All results below come from a machine-learned surrogate that estimates what the named method would give; none is a calculation or measurement. Some random noise has been added.

The surrogate r2SCAN dopant segregation energy (best interface site relative to the semiconductor interior, negative if the interface is preferred) for Sn on the Ge sublattice at the junction of NbNi3 and Ge(111) (remark: an idealized interface) is 0.3 eV.
Estimated bulk-to-interface segregation energy for an interstitial Cl atom placed at the Y5Sn3 (relaxed from COD 1527516)-on-Si(001) interface (remark: an idealized interface) (surrogate r2SCAN): -4.4 eV.
With exchange and correlation described by surrogate r2SCAN, the segregation energy (best interface site versus semiconductor bulk, negative values favour pile-up) for the Zn interstitial at the interface that Si(110) forms with GdSi2 (remark: an idealized interface) is -2.6 eV.
The surrogate r2SCAN dopant segregation energy (best interface site relative to the semiconductor interior, negative if the interface is preferred) for one As atom in place of a host Si atom located at the Si(001)/amorphous Zr0.9Al0.1O1.95 boundary (remark: an idealized interface; a learned potential made the glass) is -0.8 eV.
The table lists the surrogate r2SCAN interfacial segregation energy (energy at the preferred interface site, taking the semiconductor interior as zero) for an interface between amorphous SiO2 and SiGe3(001) containing a substitutional Sb atom (remark: an idealized interface; a learned potential made the glass) as about -0.6 eV.
At the surrogate r2SCAN level, the segregation energy for an interstitial Mo atom at the boundary between Si(001) and a film of YPd3 (remark: an idealized interface) is -2.2 eV.
For amorphous Ga0.9Al0.1O1.5 on Si(001) with a single Be atom replacing Si at the interface (remark: an idealized interface; a learned potential made the glass), we find the surrogate r2SCAN interface segregation energy (referenced to the dopant inside the semiconductor, negative if the best interface site attracts it) to be -0.6 eV.
The minimum segregation energy (interface minus semiconductor interior, at the most favourable site) that surrogate r2SCAN assigns to B substituting for Si sitting between the Ni2Si (Co2Si type) film and the SiGe(001) surface (remark: an idealized interface) is -0.6 eV.
Estimated segregation energy (negative when the best interface site is more stable than a site inside the semiconductor) for substitutional Be at the plane of contact between GdSi and SiGe(001) (remark: an idealized interface) (surrogate r2SCAN): -1.76 eV.
